Surrogate-model predictions

| Compound | Functional | Remark | Result |
|---|---|---|---|
| iridium(111) in contact with pentatungsten trisilicide (101) | surrogate r2SCAN+rVV10 | this method has passed no lab check, and failed one on pairs that react | reversible work per unit area to separate the interface into two free surfaces 5.2 J/m2 |
| CsCl-type HoRh(110)/cubic yttrium dihydride (110) junction | surrogate r2SCAN+rVV10 | - | work per unit area to separate the interface into two free surfaces 1.9 J/m2 |
| cubic ZrRh3(110)/CrB-type tantalum monoboride (010) junction | surrogate r2SCAN+rVV10 | - | work per unit area to separate the interface into two free surfaces 5.6 J/m2 |
| trigonal tin disulfide (0001)/trigonal BaMg2P2(0001) junction | surrogate r2SCAN+rVV10 | - | work per unit area to separate the interface into two free surfaces 0.5 J/m2 |